# Estimates from a network trained on simulations (not calculations)

ML-r²SCAN predicts that Tc$_{3}$Zr on an a-Al$_{2}$O$_{3}$ substrate (remark: a learned potential made the glass) has a work of separation with slabs frozen at the interface geometry of 2.75 J/m².

ML-HSE gives monoclinic titanium vanadium oxide TiVO$_{4}$ (110) (C2/m) (from the bulk band edges) a VBM depth below vacuum of 7.02 eV.